Crystal; Symmetry; Case; Method; Result
SrLi2TeS4; I222; -; ML-r²SCAN; largest harvesting figure 1.91 GPa
Dy2Ir4GaGe3; P-4m2; -; ML-r²SCAN; mean interband ε2 from 800 to 2500 nm 30.7
RbYCrAsO5; R-3; at 300 K; ML-r²SCAN+U; heat capacity weighted anharmonic linewidth percent of frequency 1.88
HfZrO4(110) [P-1] [baddeleyite (110)] on a SiO2(10-10) [P3221] substrate; -; -; ML-r²SCAN+rVV10 with HSE06 band edges; conduction offset (film less substrate) -1.73 eV
Tl2SnCdF6; P4/mbm; -; ML-r²SCAN; net moment 0.000 μB per atom
HBAs2O7; C2; -; ML-r²SCAN; highest polar longitudinal frequency 2775 cm-1
LaCrO4; I41/amd; -; ML-r²SCAN+U shifted to the HSE06 gap; refractive index at 589 nm (across c) 2.07
Y2MgCo2; P4/mbm; -; ML-r²SCAN; resistivity times mean free path along best axis 29.2 ×10⁻¹⁶ Ω m²
MgS1−xSex (x = 0.625)/Hg0.3125Zn0.6875Se0.375Te0.625 heterostructure (substrate: ZnTe(001)); -; -; ML-HSE06 + SOC; estimated second layer's gap 0.96 eV
AlPd2Zn3Ga3; P-62m; -; ML-r²SCAN; absorption of a small sphere in water (400 to 700 nm) 10.3 μm²/μm³
Rb3PaTe8; I-42m; -; ML-r²SCAN+rVV10; electron mass (in the ab plane) 9.0 m_e
KSmSb2S7; P21/c; -; ML-r²SCAN; distance to the next conduction band 0.00 eV
TaCr2GaSeO10; P-31c; -; ML-r²SCAN+U; distance to the next conduction band of its spin 0.09 eV
MgCu2Al; Fm-3m; -; ML-r²SCAN; spin polarisation of current 26 %
TiRhPt2; P4/mmm; -; ML-r²SCAN; interband ε2 (1.25 eV) 34.8
HfCrP; P312; -; ML-r²SCAN; daylight through a 10 nm film 20.1 %
Y2Zn6B; R-3m; -; ML-r²SCAN; reflectance (450 nm) 52.1 %
CaCuP2O7; P-1; -; ML-r²SCAN+U; vibrational free energy (50 K) 90.0 meV/atom
SiCa2Ni3Ir3; P2; -; ML-r²SCAN; cohesive energy 5.40 eV/atom
YInO3; Cmcm; at 300 K; ML-r²SCAN; median speed (heat carriers) 3.21 km/s
PInSn2S5; Cmc21; -; ML-r²SCAN+rVV10; estimated least direct gap with spin-orbit coupling 1.40 eV
MoZn2Ga2; Cmcm; -; ML-r²SCAN; elastic constant (C12) 89 GPa
PtCu6In; Amm2; -; ML-r²SCAN; cohesive energy with spin-orbit coupling 3.91 eV/atom
AuSn(10-10) [P63/mmc]/BiVO4(010) [Pbcn]; -; -; ML-r²SCAN+rVV10; shortest distance across 2.27 Å